A fitted model's guesses for real and hypothetical materials (not simulated directly).

ML-r²SCAN+rVV10 gives the (001) surface of monoclinic C₂₀H₁₂B₂Br₂ [P2₁/c] a surface energy of 0.1 J/m².
ML-LDA predicts that hexagonal ZrTi₂ intermetallic [P6/mmm] has a formation energy of 0.0 eV per atom.
ML-r²SCAN gives monoclinic ZnTiTa₂O₈ (zinc titanium tantalum oxide) [Cm] a bulk modulus of 188 GPa.
ML-r²SCAN+rVV10 gives monoclinic CsCrAs₂Se₃S₄ [C2/m] a hole mass of 2.5 m_e.
ML-r²SCAN+rVV10 with HSE06 band edges predicts that a Rh(110) contact to BiOI monolayer (remark: this method failed a lab check) has an electron barrier of -0.4 eV.
ML-r²SCAN gives selenium in aluminum at 700 K a free energy of segregation to grain boundaries of -0.9 eV.
ML-r²SCAN predicts that orthorhombic SrZnHf₂N₄ (strontium zinc hafnium nitride) [Cmcm] has a mean electron effective mass of 0.6 electron masses.
ML-r²SCAN gives NdY4InCuSe3S6 [P-3m1] an electronic permittivity of 6.6.
ML-r²SCAN+rVV10 with HSE06 band edges predicts that an As-on-S substitution (As_S) in hexagonal Tb₃CuSiS₇ [P6₃] (remark: further charges may be stable; 4f levels left out) has a transition level above valence band (0/-1) of 0.9 eV.
ML-r²SCAN+rVV10 with HSE06 band edges predicts that AgMg(110) on Nb2O5(110) (B-type pentoxide structure) has an electron barrier of 0.5 eV.
ML-r²SCAN gives the (Ga_Zn + Zn_Ga) defect complex in orthorhombic Na₂LaZn₄Ga₄ intermetallic [Immm] (charge: 0) an energy to exchange two nearby atoms of 0.0 eV.
ML-r²SCAN+rVV10 predicts that tetragonal EuAg₆Sn₂Cl₁₂ (europium silver tin chloride) [I4̄] has a formation energy of -1.1 eV per atom.
ML-r²SCAN gives monoclinic LaBiO₃ (lanthanum bismuth oxide) [C2/m] a shear modulus of 25 GPa.
ML-r²SCAN gives BaAg2In5 [Immm] a shear modulus of 22 GPa.
ML-HSE06 gives CaNbNiTe6AuF2 [P-1] a predicted band gap of 0.1 eV.
ML-r²SCAN+rVV10 predicts that Pnma Ca2SiO4(100) on P4/nmm LaCuOSe(102) (remark: this method failed a lab check) has a work of separation of 1.1 J/m².
ML-r²SCAN+rVV10 with HSE06 band edges predicts that a PdCoO₂(0001) contact on hexagonal MoS₂(0001) (remark: this method failed a lab check) has an electron barrier of 0.6 eV.
ML-r²SCAN with HSE06's shift predicts that non-crystalline Sn₀.₄₅Nb₀.₄₂Si₀.₁₃O₂.₂₁ (remark: a learned potential made the glass; this method failed a lab check) has a predicted Tauc gap of 4.0 eV.
ML-r²SCAN+rVV10 predicts that non-crystalline Zr₀.₄₉Y₀.₃₈Al₀.₁₃O₁.₇₅ (remark: a learned potential made the glass) has a formation energy of -3.7 eV/atom.
ML-r²SCAN predicts that Ru₂Si in contact with GaAs(001) has an interface energy of 1.1 J/m².
ML-r²SCAN predicts that hexagonal Zn₃C (zinc carbide) [P6₃22] (remark: without LO-TO splitting) has a highest zone-center phonon frequency of 849 cm⁻¹.
ML-r²SCAN predicts that orthorhombic Na₂HfS₃ (sodium hafnium sulfide) [Fddd] (remark: without LO-TO splitting) has a highest zone-center phonon frequency of 328 cm⁻¹.
ML-r²SCAN predicts that monoclinic Al₂Po₂O₇ [P2₁/c] (remark: without LO-TO splitting) has a highest zone-center phonon frequency of 849 cm⁻¹.
ML-r²SCAN gives hexagonal Ti₂InSnRh₂ intermetallic [P6̄2m] a plasma frequency of 2.1 eV.